Surrogate-model predictions

trigonal GaPO$_{4}$(0001) on a rhombohedral InF$_{3}$(0001) substrate by ML-estimated r2SCAN+rVV10 -> ideal work of separation 2.1 J m⁻²